| compound | space group | functional | elastic constant (C33) [GPa] |
|---|---|---|---|
| BaMg₉Rh₂Sr₅ | I4̄m2 | ML-DFT (r2SCAN) | 41 |
| Mn₄Si₃V | P6̄2m | ML-DFT (r2SCAN) | 294 |
| MnNi₄Pd₄ | I4/mmm | ML-DFT (r2SCAN) | 235 |
| Ag₂Cu₂Mg₄Sr₃Zn₁₆ | P4/mmm | ML-DFT (r2SCAN) | 88 |
| Au₆PdSc | C2/m | ML-DFT (r2SCAN) | 188 |
| La5Al3 | P4/mmm | ML-DFT (r2SCAN) | 53 |
| MgNiRu₄ | P4/mmm | ML-DFT (r2SCAN) | 303 |
| Ca7SrAu3 | Cm | ML-r2SCAN+rVV10 | 39 |